Machine-learning estimates, not calculations

| Crystal | Functional | Remark | Work of separation [J/m²] |
|---|---|---|---|
| CaCu5-type ThIr5(11-21) on a tetragonal La2O2Te(101) substrate | ML-r2SCAN+rVV10 | this method failed a lab check: work of separation | 1.78 |
| P63/mmc BN(0001) on P-3m1 Li2CeP2(0001) | ML-r2SCAN+rVV10 | - | 0.37 |
| fcc Al(100) on a SnSe(111) [Cmcm] substrate | ML-r2SCAN+rVV10 | this method failed a lab check: work of separation | 0.88 |
| hexagonal YGa2(0001) on an orthorhombic Pt2Ge3(100) substrate | ML-r2SCAN+rVV10 | - | 3.32 |
| Pb(001) on MoSi2(101) (molybdenum disilicide structure) | ML-r2SCAN+rVV10 | this method has passed no lab check, and failed one on pairs that react | 1.43 |
| orthorhombic NiGe(001) on a tetragonal SnO(001) substrate | ML-r2SCAN+rVV10 | this method failed a lab check: work of separation | 0.72 |
| tetragonal TiH2(112) on a fcc Ag(100) substrate | ML-r2SCAN+rVV10 | - | 1.69 |
| Pm-3m YbIn(111) on R-3m B6P(0001) | ML-r2SCAN+rVV10 | this method failed a lab check: work of separation | 2.88 |
| hexagonal TiB2(0001) on an ilmenite-type CaSnO3(01-12) substrate | ML-r2SCAN+rVV10 | this method failed a lab check: work of separation | 3.14 |
| hexagonal Co(0001) on an orthorhombic CrB(021) substrate | ML-r2SCAN+rVV10 | - | 5.54 |
| AlB2-type ThNi2(10-11) on an orthorhombic MgSiN2(010) substrate | ML-r2SCAN+rVV10 | this method failed a lab check: work of separation | 2.06 |
| I4/mcm Ni2B(101) on P-3m1 Ta2C(10-10) | ML-r2SCAN+rVV10 | - | 6.07 |
| L21 Co2FeAl(111) on a rock-salt LiH(100) substrate | ML-r2SCAN+rVV10 | this method failed a lab check: work of separation | 1.5 |
| CsCl-type SmRh(111) on a tetragonal PdHg(111) substrate | ML-r2SCAN+rVV10 | - | 2.93 |
| tetragonal FeGa3(111) on a rhombohedral SmSI(0001) substrate | ML-r2SCAN+rVV10 | - | 0.43 |
| hexagonal AlB2(0001) on an antifluorite Na2O(111) substrate | ML-r2SCAN+rVV10 | this method failed a lab check: work of separation | 0.59 |
| Im-3m Cs(100) on Fm-3m VN(100) | ML-r2SCAN+rVV10 | - | 0.59 |
| B2 TiRe(110) on a tetragonal TiSb2(110) substrate | ML-r2SCAN+rVV10 | - | 3.45 |
| L10 NbIr(101) on a cubic InP(111)A substrate | ML-r2SCAN+rVV10 | this method failed a lab check: work of separation | 2.5 |
| P4/mmm CoPt(101) on I4/mmm WSi2(101) | ML-r2SCAN+rVV10 | - | 3.73 |
| Fe(110)/Al2O3(11−20) (corundum structure) | ML-r2SCAN+rVV10 | this method failed a lab check: a work of adhesion's change between two substrates | 1.99 |
| CsCl-type HoHg(111) on a monoclinic TaSb2(001) substrate | ML-r2SCAN+rVV10 | - | 2.73 |
| Fd-3m Pd13Te3(100) on Fm-3m LaSb(100) | ML-r2SCAN+rVV10 | - | 2.37 |
| cubic TaC(100) on a tetragonal TiH2(112) substrate | ML-r2SCAN+rVV10 | - | 2.15 |